Rough figures, taken from calculations and perturbed at random

Formula; Space group; Case; Functional; Energy barrier for diffusion (excluding formation) (in all three dimensions) [eV]
ZnTe; F-43m; interstitial O diffusion, zinc-blende, charge 0; approximate r2SCAN; 1.03